Throughout this document, values are a machine-learned model's estimates of what the named functional would produce, not calculations or measurements. Some random noise has been added.

Estimated relaxed separation work for the TiN(001)/ζ-Fe2N-type V2C(110) boundary decorated with N at a dose of 7.3e14 cm^-2 (remark: not checked against measurements) (ML-r2SCAN): about 1.2 J/m2.
The relaxed work of separation (cost per unit area of detaching the film, with the impurity on the more favourable face) for the Ti(0001)/Ga-ended 211 MAX-type Ti2GaC(0001) junction incorporating a sheet density of 5.3e14 C atoms per cm² (remark: not checked against measurements), according to ML-r2SCAN, is about 3.5 J/m2.
Turning to zinc-blende GaSb containing interstitial S and P on the Sb sublattice as nearest neighbours, the ML-HSE06 binding energy (cost of moving the two defects far apart, all species neutral) amounts to 0.7 eV.
The table lists the ML-r2SCAN impurity-modified work of separation for C54-type TiSi2(001) covered first with 1.2e15 N atoms per square centimetre and then with Na(110) (remark: not checked against measurements) as about 1.0 J/m².
Within ML-r2SCAN, the relaxed adhesion energy (work per area to split the interface, minimized over which surface keeps the impurity) for W(110) on rock salt-type MgO(110) with 13.4 atoms/nm² of H between them (remark: not checked against measurements) comes to about 0.7 J/m².
With the ML-HSE06 functional, the complex binding energy (sum of the two neutral formation energies minus that of the neutral pair) for interstitial Pd trapped at a vacancy left by a missing O atom in α-Al2O3 works out to 5.9 eV.
The value we adopt for the ML-r2SCAN best-site segregation energy of the H_i defect at the plane of contact between Hf5Ge3 and Si(111) (remark: an idealized interface) is about -1.6 eV.
Estimated neutral-pair binding energy (positive when the pair is more stable than its separate neutral parts) for monolayer MoTe2 with an extra C atom on the monolayer sitting right next to Re on the Te sublattice (ML-HSE06): 1.9 eV.
The minimum segregation energy (interface minus semiconductor interior, at the most favourable site) that ML-r2SCAN assigns to N on a host lattice site where TiOs meets Si(111) (remark: an idealized interface) is about -3.1 eV.
Entry for interstitial Mo trapped by a cluster of one N substituted next to a vacancy in Ge (Fd-3m) (remark: all defects neutral): ML-HSE06 incremental interstitial binding energy = about 4.99 eV.
